# Predictions of a model fitted to DFT for known or invented materials

Ta2Co2GaSb (I-42d) by ML-r2SCAN -> averaged LO-phonon energy ELO 37.9 meV
Ca2MnO4 (Fddd) by ML-r2SCAN -> averaged LO-phonon energy ELO 61.5 meV
Sc7ZnRhW3S4O18 (P-1) by ML-r2SCAN -> averaged LO-phonon energy ELO 64.5 meV
BaCu2SnS4 (P3121) by ML-r2SCAN -> averaged LO-phonon energy ELO 26.6 meV
Ni2InAlSe2S2 (P1) by ML-r2SCAN -> averaged LO-phonon energy ELO 25.5 meV
LaInUO6 (P-31c) by ML-r2SCAN -> averaged LO-phonon energy ELO 58.3 meV
LuBi7V24O72 (C2) by ML-r2SCAN -> averaged LO-phonon energy ELO 54.0 meV
PtO2 (Ima2) by ML-r2SCAN -> averaged LO-phonon energy ELO 81.8 meV